ML estimates.

Compound & Space group & System & Functional & Remark & Result \\
\hline
junction between In0.5Al0.125Ga0.375As and CdS, coherently strained to (001)-oriented GaAs & - & - & ML-HSE06+SOC & this method failed a lab check & E_v(In0.5Al0.125Ga0.375As) - E_v(CdS) 1.44 eV \\
SrGeO3/YGaO3 on La0.5Y0.5AlO3(001) & - & - & an ML model of a dielectric-dependent hybrid+SOC & this method failed a lab check & E_c(YGaO3) - E_c(SrGeO3) 3.45 eV \\
largely disordered ReTl/a-ZrO2 stack & - & - & ML-r2SCAN & a learned potential made the glass; this method failed a lab check & effective gate work function φ_m,eff 4.04 eV \\
H13C18N3Cl6O8 & P1 & - & ML-r2SCAN+rVV10 & - & ΔE_f -0.28 eV/atom \\
amorphous Mg0.7Hf0.3O1.3 on monolayer WSe2 & - & - & ML-r2SCAN with hybrid band edges & a learned potential made the glass; this method failed a lab check & conduction band offset (CBO, Mg0.7Hf0.3O1.3 minus WSe2) 2.32 eV \\
V2Si5Ni12W11 & P-1 & (31-2) surface & ML-r2SCAN & - & surface energy σ 2.83 J/m2 \\
magnesium selenide (1 3 1) surface & Cmcm & - & ML-r2SCAN+D4 & - & surface energy σ 0.46 J/m2 \\
Cu (110)/NdAlO3 (10-14) interface & - & - & ML-r2SCAN+rVV10 with HSE06 band edges & this method failed a lab check; 4f levels left out & Schottky barrier Φ_n 1.75 eV \\
La2Er3Ru2 & P-1 & (100) surface & ML-PBEsol & - & E_vac − E_F 2.72 eV \\
Pd on O-terminated diamond (100) & - & - & ML-r2SCAN & - & interfacial energy γ 0.22 J/m2 \\
Tb6ScAl22 & R3m & - & ML-r2SCAN & - & bulk elastic modulus 85 GPa \\
MgP2O6 & C2/c & Cl on O's site & ML-r2SCAN with HSE06 band edges & further charges may be stable & (+/0) donor level above the valence band 4.68 eV \\